Q: What does ML-r2SCAN+rVV10 give for Rb$_2$CeScS$_4$ (space group P2/m)?
A: The elastic constant (C12) is 28 GPa.

Task: estimate the ML-DFT-r2SCAN result for Ti$_9$Fe$_3$Co$_{12}$CuGe (space group C2/m).
Answer: elastic constant (C12) 112 GPa

Task: estimate the ML-DFT-r2SCAN result for AsSe$_2$S (space group P1).
Answer: elastic constant (C12) 5 GPa

Task: estimate the ML-DFT-r2SCAN result for Pt$_6$Hf$_2$Ge (space group P$\bar{6}$2m).
Answer: elastic constant (C12) 194 GPa

Q: What does ML-DFT-r2SCAN give for Mn$_{12}$V$_2$Fe$_{15}$SiIr (space group F$\bar{4}$3m)?
A: The elastic constant (C12) is 100 GPa.

Q: What does ML-r2SCAN+U give for PrMn$_2$AsO$_4$ (space group C2)?
A: The elastic constant (C12) is 70 GPa.

Task: estimate the ML-DFT-r2SCAN result for Y4MgCo (space group P4/mmm).
Answer: elastic constant (C12) 21 GPa

Q: What does ML-DFT-r2SCAN give for Sr$_4$IrIn$_3$ (space group P4/mmm)?
A: The elastic constant (C12) is 25 GPa.

Q: What does ML-r2SCAN+rVV10 give for Si$_4$H$_{14}$MnCl$_4$N$_2$ (space group P3m1)?
A: The elastic constant (C12) is 12 GPa.

Q: What does ML-DFT-r2SCAN give for TiCu3Al2 (space group P63/mmc)?
A: The elastic constant (C12) is 103 GPa.

Task: estimate the ML-r2SCAN+U result for Sr$_2$Ni$_3$F$_{10}$ (space group P$\bar{1}$).
Answer: elastic constant (C12) 55 GPa

Q: What does ML-r2SCAN+rVV10 give for CaAl$_6$Hg$_2$Te$_{12}$ (space group P2$_1$2$_1$2$_1$)?
A: The elastic constant (C12) is 19 GPa.

Task: estimate the ML-DFT-r2SCAN result for Cu$_2$ZrMo (space group P6$_3$/mmc).
Answer: elastic constant (C12) 132 GPa

Q: What does ML-DFT-r2SCAN give for W4MoRe5 (space group P4/mmm)?
A: The elastic constant (C12) is 228 GPa.

Q: What does ML-DFT-r2SCAN give for Cs$_{10}$Zr$_9$V$_3$Ge$_6$As$_6$C$_6$ (space group P3m1)?
A: The elastic constant (C12) is 25 GPa.

Q: What does ML-r2SCAN+rVV10 give for Ba3TeSe2 (space group P-3m1)?
A: The elastic constant (C12) is 20 GPa.